All results below come from a machine-learned surrogate that estimates what the named method would give; none is a calculation or measurement. Some random noise has been added.

The estimated r2SCAN relaxed separation work for a film of W(110) on WC-ended ζ-Fe2N-type W2C(110) with 0.18 ML of N at the interface (remark: not checked against measurements) is about 3.9 J/m2.
For the defect-defect binding energy for Si occupying one N site with Si substituting for N as its nearest neighbour in BN (P63/mmc) (remark: all defects neutral), the estimated HSE06 value is 1.15 eV.
With the estimated HSE06 functional, the binding energy (drop in energy from two distant neutral defects to one neutral pair) for a defect pair in β-Ga2O3 with an interstitial Cl atom next to a single Cu interstitial works out to 2.4 eV.
The estimated HSE06 neutral binding energy (referenced to the two isolated neutral defects, positive if pairing is favoured) for an extra O atom between lattice sites immediately neighbouring the Mg_Ge substitutional defect in SiGe, ordered as zinc blende (the real alloy is random) is 1.3 eV.
The short answer is that the estimated HSE06 incremental binding energy (separate cluster and interstitial minus the combined complex, all neutral) for an extra Hf atom between lattice sites trapped by the SeV cluster in germanium is about 2.8 eV.
For a system consisting of substitutional Bi on the Zn site in the first coordination shell of substitutional Sb on the Zn site in zinc-blende ZnTe, the estimated HSE06 pairing energy (isolated neutral defects minus neutral pair, positive if bound) is 1.1 eV.
For interstitial Zr at the interface between Nb3In and Si(111) (remark: an idealized interface), we find the estimated r2SCAN dopant segregation energy (positive if the dopant prefers the semiconductor interior to every interface site) to be about -3.3 eV.
When the 1NN complex of Co at an interstitial site with Mo substituting for Si in silicon is treated with estimated HSE06, the defect-pair binding energy (all species neutral, positive for attraction) is 1.7 eV.
Estimated neutral binding energy (referenced to the two isolated neutral defects, positive if pairing is favoured) for the Ag_Ge substitutional defect directly beside Cr at an interstitial site in Ge (Fd-3m) (estimated HSE06): 1.9 eV.
The predicted segregation energy for the Te_Si substitutional defect at an interface site in the ScZn12/Si(111) stack (remark: an idealized interface), using estimated r2SCAN, is -1.6 eV.
For an interface holding 12.9 atoms/nm² of Cl between Cr(110) and Pd2Si(10-11) (Fe2P structure) (remark: this method has passed no lab check, and failed one on pairs that react), the relaxed separation work (lower of the values for leaving the impurity on the film or on the substrate) expected from estimated r2SCAN+rVV10 is about 0.80 J/m².
Density functional theory with estimated r2SCAN puts the relaxed film-substrate work of separation for Li(110) in contact with TaN-ended ε-Fe2N-type Ta2N(-12-11) across an interface containing S at 0.33 monolayer coverage (remark: not checked against measurements) at 1.6 J/m2.
For the defect-defect binding energy of the 1NN complex of a vacancy left by a missing Te atom with vanadium at an interstitial site in zinc-blende ZnTe (remark: all defects neutral), estimated HSE06 yields about 1.82 eV.
According to estimated HSE06, the association energy (energy released on pairing, with all species neutral) for the 1NN complex of one Ag atom in an interstitial position with substitutional W on the Si site in SiGe, ordered as zinc blende (the real alloy is random) equals 1.8 eV.
